Surrogate-model predictions

Within ML-estimated HSE06 hybrid DFT, the Vac_N–P_Ga center in hexagonal GaN (remark: shallow levels aren't counted) is found to have a (1+/2+) level's depth below the conduction band minimum of 1.53 eV.
The Nb_Sr–B_Sr center in tetragonal SrTiO3 (I4/mcm) was studied in surrogate HSE06 hybrid DFT, where its binding energy for n-type limit, EF = Ec (positive if bound) equals 0.38 eV.